# Values estimated by a neural network (not first-principles results)

We ran ML-r2SCAN+rVV10 on amorphous Ge62Ti23N15 oxide (remark: a learned potential made the glass) and found that its avg. bond length is 1.770 angstrom.
When amorphous Hf73Mo27 oxide is calculated with ML-r2SCAN+rVV10 (remark: a learned potential made the glass), the avg. bond length is 2.057 angstrom.